Surrogate-model predictions

4H-silicon carbide, S_C-Sn_C complex by surrogate DFT-HSE06 (remark: shallow levels aren't counted) → donor level (0/+1) above E_v 2.68 eV
h-boron nitride, C_N-W_B complex by ML-predicted DFT-HSE06 → binding energy E_b for C_N⁰ + W_B⁺² -> (C_N-W_B)⁺² (positive if bound) 2.78 eV